Estimates for ideal, clean interfaces

Pm-3m SmRh(110) on P-6m2 ZrTe(10-11); ML-predicted r2SCAN+rVV10; work of separation 2.4 J/m^2
film of NbTe2(10-1) [C2/m] on HoRh(110) [Pm-3m]; ML-predicted r2SCAN+rVV10; work of separation 1.5 J/m^2
film of Li(100) [Im-3m] on YbIn(111) [Pm-3m]; ML-predicted r2SCAN+rVV10; work of separation 1.7 J/m^2
film of PaAs(100) [Fm-3m] on PdAs2(110) [Pa-3]; ML-predicted r2SCAN+rVV10; work of separation 1.8 J/m^2
film of Pd(100) [Fm-3m] on MgAl2Se4(0001) [R-3m]; ML-predicted r2SCAN+rVV10 (remark: this method failed a lab check: work of separation); work of separation 1 J/m^2
P-3m1 CaI2(0001) on R-3m KTbS2(10-14); ML-predicted r2SCAN+rVV10; work of separation 0.2 J/m^2
film of Tl(10-11) [P6_3/mmc] on Cu(111) [Fm-3m]; ML-predicted r2SCAN+rVV10; work of separation 1.8 J/m^2
film of Cs2ZrCl6(100) [Fm-3m] on BaTiF6(10-10) [R-3m]; ML-predicted r2SCAN+rVV10; work of separation 0.3 J/m^2
Pm-3m SrTl(100) on Pnma La2TiO5(100); ML-predicted r2SCAN+rVV10 (remark: this method failed a lab check: work of separation); work of separation 1 J/m^2
film of SrZrO3(110) [Pm-3m] on CdSiAs2(101) [I-42d]; ML-predicted r2SCAN+rVV10; work of separation 0.7 J/m^2
Fm-3m Pt(110) on Pna21 CdP2(100); ML-predicted r2SCAN+rVV10 (remark: this method failed a lab check: work of separation); work of separation 2.8 J/m^2
film of FePt(101) [P4/mmm] on ScSb(100) [Fm-3m]; ML-predicted r2SCAN+rVV10; work of separation 2.2 J/m^2